Estimated by a model fitted to DFT

compound & space group & case & theory & E$_{bind}$ (energy released on pairing) for ($\mathrm{Al_{Hf}}$–$\mathrm{Cu_{i}}$)$^{2+}$ from $\mathrm{Al_{Hf}}^{0}$ + $\mathrm{Cu_{i}}^{2+}$ [eV] \\
\hline
monoclinic HfO$_{2}$ & P2$_{1}$/c & $\mathrm{Al_{Hf}}$-$\mathrm{Cu_{i}}$ & estimated hybrid DFT (HSE06) & 1.5 \\